Predictions of a model fitted to DFT (not first-principles results):

With ML-r2SCAN+rVV10, averaged at 300 K, we obtain for YAl(BO3)2 (space group Ibam) an average effective mass of holes of 2.19 m_0.
With ML-r²SCAN, we obtain for Nb2Ir6B (space group Fm-3m) a ΔH_f of -0.55 eV/atom.
With ML-r²SCAN, we obtain for amorphous Sb62La38 oxide (remark: a learned potential made the glass) a formation energy per atom of -2.43 eV/atom.
Calculations on a neutral O vacancy in KBa7Sb4Nb4O24 (space group P-43m) (O-rich) with ML-GGA-PBEsol yield a formation enthalpy of 3.84 eV.
Calculations on Cl replacing Se (Cl_Se) in rhombohedral As4 Hg1 In4 Se1 (space group R3m, No. 160) (in the growth that favours it most) with ML-r2SCAN+rVV10 with HSE06 band edges (remark: further charges may be stable) yield a ΔH_f (E_F = E_VBM + E_g/2) of 0.15 eV.
Calculations on Zr–Nb–Sr glass (44 at.% Zr, 39 at.% Nb and 17 at.% Sr) with ML-r²SCAN (remark: a learned potential made the glass; the modulus is about 15% above a fully relaxed glass's) yield an E of 45.8 GPa.
Calculations on CuCrP2Te6 (space group C2) (at 300 K) with ML-r2SCAN+rVV10 yield an isotopically pure lattice thermal conductivity of 0.89 W/m-K.
Calculations on a BiScO3/AgTaO3 heterostructure, pseudomorphic on Ba0.5Sr0.5TiO3(001) with an ML model of a dielectric-dependent hybrid + SOC (remark: this method failed a lab check) yield a conduction band offset ΔE_c (positive if lower in BiScO3) of -0.49 eV.
With ML-r²SCAN, we obtain for a neutral Mg vacancy in MgAu (space group Pnma) (Mg-rich) a formation enthalpy of 1.53 eV.
Calculations on R-3m BaNiF6(11-20) on P63/mmc WSe2(0001) with ML-r2SCAN+rVV10 with HSE06 band edges yield a valence band offset ΔE_v (positive if lower in WSe2) of -3.52 eV.
Calculations on a BaSi contact on 6H-SiC(000-1) with ML-r2SCAN with HSE06 band edges (remark: this method failed a lab check) yield a Schottky barrier Φ_n of 1.70 eV.
Calculations on the neutral Cu vacancy (V_Cu) in monoclinic copper tungstate (space group P2/c, No. 13) (Cu-rich) with ML-r²SCAN yield a formation enthalpy of 3.35 eV.